Approximate values: calculated results with some random noise added.

For reference, the approximate HSE06 transition level above valence band (0/-1) for Ga on Zr's site next to Ta on Zr's site in monoclinic ZrO2 (P21/c) is 4.6 eV.
With approximate HSE06, the transition level above valence band (+1/0) for Ca_Y–Ca_Y in C-type yttrium sesquioxide (remark: the host may rearrange around Ca_Y–Ca_Y(+1)) is 0.71 eV.
In approximate r2SCAN, the transition level above valence band (0/-1) associated with Hᵢ–Li_Al in aluminium nitride is about 0.33 eV.
Modelling Vac_As–Ga_As in gallium monoarsenide (remark: Ga_As–v_As(-3) can rearrange into a lower defect; Ga_As–v_As can rearrange into a lower defect) with approximate HSE06, one finds that the transition level above valence band (-1/-3) is 0.9 eV.
Using approximate HSE06, we find that the transition level above valence band (0/-1) for Vac_O–Y_Hf in ferroelectric orthorhombic hafnium(IV) oxide is 4.0 eV.
Next is Sc_Al–Mg_Al in aluminium nitride, where approximate HSE06 puts the transition level above valence band (0/-1) at 1.1 eV.
The transition level above valence band (0/-1) that approximate PBE0 assigns to Y_Hf–Ta_Hf in baddeleyite-type hafnium(IV) oxide is 5.0 eV.
Question: For a vacancy of Ge next to interstitial H in alpha-quartz GeO2 (P3121) (remark: v_Ge–H_i(+1) can rearrange into a lower defect; v_Ge–H_i can rearrange into a lower defect), what is the transition level above valence band (+1/0) in approximate HSE06? Answer: about 2.6 eV.
Checked the approximate PBE0 transition level above valence band (+1/0) for O on F's site next to a vacancy of F in CaF2 (Fm-3m) and got 4.30 eV.
System: C on N's site next to Ca on Al's site in wurtzite AlN (P63mc) (remark: C_N–Ca_Al(+4) may not be converged); functional: approximate PBE0; transition level above valence band (+4/0): 1.14 eV.
In this work, the transition level above valence band (-1/-2) for N_Ge–C_Ge in germanium at the approximate r2SCAN level is about 0.13 eV.
In the approximate PBE0 description of N on O's site next to Ta on Hf's site in monoclinic HfO2 (P21/c) (remark: N_O–Ta_Hf(+6) has rearranged away from the named sites; N_O–Ta_Hf(+6) may not be converged; the host may rearrange around N_O–Ta_Hf(+5)), the transition level above valence band (+6/+5) is 0.19 eV.
